# Output of a DFT surrogate for materials that may not exist (not first-principles results)

formula, space group, theory, remark, "bandgap difference (lowest direct − fundamental, DD-r2SCANH) [eV]"
Ga2TeS4, "I4/m, no. 87", ML-DD-r2SCANH with spin-orbit coupling, -, 0.304
Ra3SrS4, "Cmmm, no. 65", ML-DD-r2SCANH with spin-orbit coupling, -, 0.008
NaIrO3, "R-3, no. 148", ML-DD-r2SCANH with spin-orbit coupling, -, 0.044
Pt2SeS3, "Cm, no. 8", ML-DD-r2SCANH with spin-orbit coupling, -, 0.286
Rb2Te4O9, "P-1, no. 2", ML-DD-r2SCANH with spin-orbit coupling, -, 0.048
CdCON2H4Cl2, P-1, ML-DD-r2SCANH, -, 0.070
BaLaCuTeS2, "Cmcm, no. 63", ML-DD-r2SCANH with spin-orbit coupling, -, 0.138
NaPr3Pb4O13, "P-1, no. 2", ML-DD-r2SCANH, 4f levels left out, 0.037